Output of a DFT surrogate for possibly hypothetical materials (not first-principles results).

[ML-r2SCAN+rVV10] CsTlCdCl6 [#7]: electron band mass = 0.97 m0
[ML-DFT (r2SCAN)] Ac3Y2Sc2Cr3Cu3O26 [P21/m]: electron band mass = 8.9 m0
[ML-r2SCAN+rVV10] Ca5SnSe6 [#12]: electron band mass = 0.44 m0
[ML-DFT (r2SCAN)] KNaBa3Al6O12 [#166]: electron band mass = 0.73 m0
[ML-DFT (r2SCAN)] FrHC3O2 [#14]: electron band mass = 5.5 m0
[ML-DFT (r2SCAN)] Gd3CuO6 [#2]: electron band mass = 1.95 m0
[ML-r2SCAN+rVV10] Ba3PbSe4 [Pmmm]: electron band mass = 0.30 m0
[ML-r2SCAN+rVV10] TlNpSn2Cl8 [#2]: electron band mass = 15.1 m0
[ML-r2SCAN+U] Ba3Fe3O6(AsO4) [#198]: electron band mass = 11.1 m0
[ML-r2SCAN+rVV10] Zr2Te4O11Cl2 [#2]: electron band mass = 1.72 m0
[ML-DFT (r2SCAN)] ordered Hg0.5Zn0.5S [#8]: electron band mass = 0.121 m0
[ML-r2SCAN+rVV10] Tl2ThTe3 [P1]: electron band mass = 1.11 m0
[ML-DFT (r2SCAN)] KHgAs3S6 [P-4]: electron band mass = 0.88 m0
[ML-DFT (r2SCAN)] Li3Ca2LaBi2O9 [C2/c]: electron band mass = 0.84 m0
[ML-r2SCAN+U] Mn2P2O7 [#12]: electron band mass = 0.48 m0
[ML-DFT (r2SCAN)] Rb2Sr2UO6 [#12]: electron band mass = 40 m0
[ML-DFT (r2SCAN)] (H3O)2TeCl6 [#148]: electron band mass = 1.72 m0
[ML-r2SCAN+U] CuFeGaO4 [#74]: electron band mass = 3.2 m0
[ML-r2SCAN+U] ZnMnCuO4 [#63]: electron band mass = 1.70 m0
[ML-r2SCAN+rVV10] Ag2SiTeS4 [P1]: electron band mass = 0.75 m0
[ML-hybrid DFT (HSE06)] Mn3Ga14Ge2Se20 [#9]: electron band mass = 0.37 m0
[ML-DFT (r2SCAN)] Zn3(VO)2(SbO4)4 [#42]: electron band mass = 1.08 m0
[ML-r2SCAN+U] MgCuMoO4 [P2]: electron band mass = 3.3 m0
[ML-DFT (r2SCAN)] LiCa2Mg2AlN4 [C2/m]: electron band mass = 0.52 m0